Crystal & Space group & Case & Method & Close anti-site pair energy [eV] \\
\hline
Ir4Ge & I4/m & Ir and Ge on each other's sites, charge: 0 & ML-r2SCAN & 0.47 \\
FeCaO$_{3}$ & Pnma & Ca–Fe exchange defect, charge: 0 & ML-r2SCAN+U & 2.82 \\
LiNbO3 & R3c & Li and Nb on each other's sites, charge: 0 & ML-r2SCAN & 1.82 \\
GaAlS$_{3}$ & Ama2 & Ga–Al exchange defect, charge: 0 & ML-r2SCAN+rVV10 & 0.16 \\
NiScSe & P213 & Ni and Sc on each other's sites, charge: 0 & ML-r2SCAN & 3.10 \\
TiSn2 & P6222 & Sn and Ti on each other's sites, charge: 0 & ML-r2SCAN & 2.38 \\
GaMn$_{6}$B$_{4}$As$_{2}$C$_{2}$ & P3 & As–Mn exchange defect, charge: 0 & ML-r2SCAN & 3.56 \\
Ga$_{6}$Sc$_{2}$Ge$_{21}$B$_{4}$ & P6$_{3}$/mmc & Ga–Ge exchange defect, charge: 0 & ML-r2SCAN & 0.19 \\
Mn$_{4}$Ti$_{4}$Si$_{7}$ & I4/mmm & Ti–Mn exchange defect, charge: 0 & ML-r2SCAN & 0.67 \\
HgS & P3$_{2}$21 & Hg–S exchange defect, charge: 0 & ML-r2SCAN+rVV10 & 2.51 \\
Y$_{3}$PMg$_{5}$ & P$\bar{6}$2m & Mg–P exchange defect, charge: 0 & ML-r2SCAN & 1.25 \\
CaCo$_{8}$Zr$_{3}$ & R3m & Ca–Zr exchange defect, charge: 0 & ML-r2SCAN & 0.01 \\
HfSi & Pnma & Si–Hf exchange defect, charge: 0 & ML-r2SCAN & 6.07 \\
NiMn5S8 & F-43m & Ni and Mn on each other's sites, charge: 0 & ML-r2SCAN & 0.11 \\
Al$_{9}$Cr$_{2}$Ca & P6/mmm & Cr–Al exchange defect, charge: 0 & ML-r2SCAN & 1.20 \\
GeB$_{12}$ & I4/mmm & B–Ge exchange defect, charge: 0 & ML-r2SCAN & 2.61 \\